Estimated by a model fitted to DFT

Formula & Theory & Remark & Work of separation W$_{sep}$ [J/m2] \\
\hline
I4/mmm TaNi2(001) on Ia-3 Pr2O3(100) & ML-estimated r2SCAN+rVV10 & this method failed a lab check: work of separation & 1.62 \\